Predictions of a model fitted to DFT for known or invented materials (not calculations).

ML-HSE06 hybrid DFT run on amorphous Te0.82Ge0.18 (remark: a learned potential made the glass) finished: estimated band gap Eg excluding band-tail states = 1.2 eV